Estimates, from a fitted model

For each compound: ML-estimated rigidity [GPa]; ML-estimated room-temperature thermal conductivity [W/m·K]; ML-estimated enthalpy of formation ΔH_f [eV atom⁻¹]
Hf0.3Zr0.7C0.94 | 174, 31.7, -1.09
Rb2IBr | 5.7, 1.81, -1.86
Sr3Nb2ZnO9 | 62, 2.09, -3.04
Ti3Bi3As6BrO25 | 42.8, 1.61, -1.83
EuCd2 | 19.1, 18.7, -0.37
In3Pb4ClO8 | 29.6, 1.42, -1.50
Zr3GaCN | 112, 15.7, -1.24
La3Sn2 | 26.6, 1.23, -0.82